# Properties predicted by machine learning (not calculations)

Q: What does ML-r²SCAN+rVV10 shifted to the HSE06 gap give for C2O2F4 [Pc, monoclinic]?
A: The ideal PCE at 0.5 μm absorber thickness (direct transitions only) is 0.0 %.

Task: estimate the ML-r²SCAN+rVV10 shifted to the HSE06 gap result for OH4CH4 [Pma2, orthorhombic].
Answer: ideal PCE at 0.5 μm absorber thickness (direct transitions only) 0.0 %

Q: What does ML-r²SCAN shifted to the HSE06 gap give for Hf3O3P2 [Cmcm, orthorhombic]?
A: The ideal PCE at 0.5 μm absorber thickness (direct transitions only) is 10.7 %.

Q: What does ML-r²SCAN shifted to the HSE06 gap give for Ba2BiNbO6 [R-3]?
A: The ideal PCE at 0.5 μm absorber thickness (direct transitions only) is 1.9 %.

Task: estimate the ML-r²SCAN shifted to the HSE06 gap result for pyrochlore Gd2Ge2O7.
Answer: ideal PCE at 0.5 μm absorber thickness (direct transitions only) 0.0 %

Task: estimate the ML-r²SCAN+rVV10 shifted to the HSE06 gap result for Hg3ZrO2F6 [R-3m, rhombohedral].
Answer: ideal PCE at 0.5 μm absorber thickness (direct transitions only) 1.1 %

Q: What does ML-r²SCAN shifted to the HSE06 gap give for La3BiO4Cl4 [Amm2, orthorhombic]?
A: The ideal PCE at 0.5 μm absorber thickness (direct transitions only) is 0.0 %.

Task: estimate the ML-r²SCAN shifted to the HSE06 gap + SOC result for Na2PbIBrCl2 [I4mm].
Answer: ideal PCE at 0.5 μm absorber thickness (direct transitions only) 6.3 %